At the ML-r²SCAN and r²SCAN+rVV10 level, KInSe2 [C2/c] shows a static dielectric constant of 9.0. At the ML-r²SCAN and r²SCAN+rVV10 level, Ca₁₉Ta₂Bi₃N₁₃ [C2, monoclinic] shows a static dielectric constant of 15.7. According to ML-r²SCAN and r²SCAN+rVV10, K₃TaSe₂S₂ [Cmm2, orthorhombic] has a static dielectric constant of 6.34. According to ML-r2SCAN, La₂HPO₂ [Cm, monoclinic] has a static dielectric constant of 19.2. According to ML-HSE06, CB₂As₄O₁₁ [C2, monoclinic] has a static dielectric constant of 6.14. At the ML-r²SCANh level, LiMgAlSe₃ [P2₁, monoclinic] shows a static dielectric constant of 6.7. At the ML-r2SCAN level, BaVO₃Cl [Pnma, orthorhombic] shows a static dielectric constant of 14.1. At the ML-r2SCAN level, Ag2GeS3 [Cmc21] shows a static dielectric constant of 10.3. According to ML-r²SCANh, ZnTiO₃ [R3̄, rhombohedral] has a static dielectric constant of 23.2. At the ML-r2SCAN level, YAl₂InW₂O₁₂ [P4₂/nmc, tetragonal] shows a static dielectric constant of 24.9. At the ML-r2SCAN level, ThNH [R3̄m, rhombohedral] shows a static dielectric constant of 19.6. According to ML-r²SCANh, Na₄HfPdW₂O₁₀ [C2, monoclinic] has a static dielectric constant of 18.7. According to ML-r²SCAN0, LaAg2O3 [C2/c] has a static dielectric constant of 15.2. According to ML-r²SCAN and r²SCAN+rVV10, K3Zn2As3S12 [P21/c] has a static dielectric constant of 7.4. According to ML-r²SCAN+rVV10 and HSE06, In(OH)₂Br [P6̄, hexagonal] has a static dielectric constant of 7.6. According to ML-r²SCANh, BeIn2Te4 [I-4] has a static dielectric constant of 10.9. According to ML-r²SCAN+U and HSE06, Ni₂WO₆ [P2/c, monoclinic] has a static dielectric constant of 17.9. At the ML-PBEsol+U level, TlInAs2F16 [P21/c] shows a static dielectric constant of 6.06. According to ML-r²SCAN and r²SCAN+rVV10, LaAsTe₃ [Pna2₁, orthorhombic] has a static dielectric constant of 32.3. According to ML-r2SCAN, BaSr₂Hf₃V₆O₂₄ [Cm, monoclinic] has a static dielectric constant of 14.1. According to ML-r2SCAN, YTa₂Zn₄GaO₁₂ [P1, triclinic] has a static dielectric constant of 29.8. At the ML-r²SCAN+U and HSE06 level, FrMgAlF6 [Imma] shows a static dielectric constant of 6.8. According to ML-r²SCAN+U and HSE06, V₅CrGeIrO₁₅ [P2₁2₁2₁, orthorhombic] has a static dielectric constant of 17.5. At the ML-HSE06 level, K₃Y₂ScS₆ [C2, monoclinic] shows a static dielectric constant of 11.8.